{"formula": "monoclinic praseodymium vanadium niobium oxide Pr2VNbO8", "sg": "C2", "xc": "ML-r2SCAN, quasi-harmonic to first order", "direction-averaged linear expansion coefficient αL(300 K) computed with the r2SCAN functional [ppm/K]": 10.6}
{"formula": "cubic PdGa intermetallic", "sg": "Pm-3m", "xc": "ML-r2SCAN", "average linear thermal expansion coefficient at 300 K [ppm/K]": 17.9}